These calculated values have been blurred a little, so none is exact

With approximate DFT-HSE06, we obtain for a complex of a S-on-O substitution and an O vacancy in α-quartz SiO2 in #154 a charge-state transition level (0/-1) under the CBM of 0.57 eV.

With approximate DFT-HSE06, we obtain for a complex of a La-on-Zr substitution and a Mg-on-Zr substitution in monoclinic ZrO2 in #14 a binding energy of the complex for Fermi energy at mid-gap (> 0 is attractive) of 0.11 eV.

With approximate DFT-HSE06, we obtain for C on N's site next to interstitial O in β-Si3N4 in P63/m a binding energy of the complex for neutral defects (> 0 is attractive) of 2.01 eV.

With approximate DFT-HSE06, we obtain for a complex of a Be-on-Ga substitution and a Ge-on-Ga substitution in β-Ga2O3 a binding energy of the complex for Fermi energy at mid-gap (> 0 is attractive) of 0.54 eV.

Calculations on a complex of a Ga vacancy and H at an interstitial site in monoclinic ZnGaInO4 in #10 (atomically ordered alloy) with approximate DFT-HSE06 (remark: the host may rearrange around v_Ga–H_i(+1); the host may rearrange around v_Ga(0); v_Ga can rearrange into a lower defect) yield a binding energy of the complex for (V_Ga-H_i)^+1 from V_Ga^0 + H_i^+1 (> 0 is attractive) of 1.23 eV.

With approximate DFT-HSE06, we obtain for a complex of a F-on-O substitution and a La-on-Hf substitution in monoclinic HfO2 a binding energy of the complex for (F_O-La_Hf)^+1 from F_O^+1 + La_Hf^0 (> 0 is attractive) of 0.59 eV.

Calculations on a complex of an As-on-N substitution and Be at an interstitial site in GaN with approximate DFT-HSE06 yield a binding energy of the complex for Fermi energy at the valence band edge (> 0 is attractive) of 0.18 eV.

Calculations on a complex of a substitutional Au atom and H at an interstitial site in Si with approximate DFT-HSE06 yield a charge-state transition level (0/-1) referenced to the VBM of 0.61 eV.

Calculations on Cl on O's site next to Si on Zn's site in wurtzite ZnO in P63mc with approximate DFT-HSE06 yield a binding energy of the complex for Fermi energy at the conduction band edge (> 0 is attractive) of -1.7 eV.

With approximate DFT-HSE06, we obtain for V_O-mediated F_O diffusion in bixbyite Sc2O3 in #206 (+3 charge state) (remark: The guest and the vacancy have formal charges of one sign, so they may repel, and be kept together only by the definition) an Em (3D) of 0.51 eV.

Calculations on a complex of a F-on-O substitution and a F-on-O substitution in bixbyite In2O3 in #206 with approximate DFT-HSE06 yield a binding energy of the complex for Fermi level at the host's own trapped hole's level (> 0 is attractive) of -0.3 eV.

With approximate DFT-HSE06, we obtain for a complex of a N-on-P substitution and a P vacancy in InP a binding energy of the complex for neutral defects (> 0 is attractive) of 0.41 eV.

With approximate DFT-r2SCAN, we obtain for V_N-mediated C_N diffusion in zinc-blende BN in #216 (neutral) an Em (3D) of 7.37 eV.

Calculations on Hf on Ge's site next to Y on Ge's site in alpha-quartz GeO2 in P3121 with approximate DFT-HSE06 (remark: the host may rearrange around Hf_Ge–Y_Ge(+2); Y_Ge can rearrange into a lower defect; the host may rearrange around Y_Ge(+2); a lower state of Y_Ge(+2) may be missing) yield a binding energy of the complex for Fermi level at the host's own trapped hole's level (> 0 is attractive) of -0.27 eV.

With approximate DFT-HSE06, we obtain for Si on Ga's site next to Zn on Ga's site in CuAu-I ordered InGaAs2 in P-4m2 (an ordered alloy) a binding energy of the complex for neutral defects (> 0 is attractive) of 1.27 eV.

With approximate DFT-r2SCAN, we obtain for V_Ru-mediated Ta_Ru diffusion in Ru an Em (3D) of 2.33 eV.

Calculations on a vacancy of Se next to a vacancy of Se in 2H-WSe2 in P63/mmc with approximate DFT-HSE06 (remark: at or just beyond a band edge in HSE06) yield a charge-state transition level (-1/-2) referenced to the VBM of 1.14 eV.

Calculations on a complex of a C-on-O substitution and a F-on-O substitution in monoclinic ordered Hf0.5Zr0.5O2 in #7 (atomically ordered alloy) with approximate DFT-HSE06 (remark: the host may rearrange around C_O–F_O(+5); the host may rearrange around C_O(+4)) yield a binding energy of the complex for (C_O-F_O)^+5 from C_O^+4 + F_O^+1 (> 0 is attractive) of -0.29 eV.

Calculations on a complex of a F-on-O substitution and a N-on-O substitution in theta-Al2O3 in #12 with approximate DFT-HSE06 yield a binding energy of the complex for Fermi energy at the conduction band edge (> 0 is attractive) of -0.24 eV.

Calculations on a complex of a substitutional Sn atom and a substitutional Sn atom in cubic diamond (C) with approximate DFT-HSE06 (remark: Sn_C–Sn_C(0) may not be converged; Sn_C–Sn_C(-2) may not be converged) yield a charge-state transition level (0/-2) referenced to the VBM of 4.45 eV.

Calculations on a vacancy of N next to interstitial H in Si2N2O in Cmc21 with approximate DFT-HSE06 (remark: v_N–H_i(0) can rearrange into a lower defect; v_N–H_i can rearrange into a lower defect) yield a charge-state transition level (0/-2) referenced to the VBM of 4.83 eV.

With approximate DFT-r2SCAN, we obtain for O migration by the interstitial mechanism in Al in Fm-3m (fcc) an Em (3D) of 1.46 eV.

With approximate DFT-HSE06, we obtain for a Ti-on-Al substitution in AlN a charge-state transition level (+1/0) referenced to the VBM of 3.11 eV.

Calculations on N on O's site next to a vacancy of O in cubic Y2O3 in Ia-3 with approximate DFT-HSE06 yield a charge-state transition level (+2/+1) referenced to the VBM of 1.79 eV.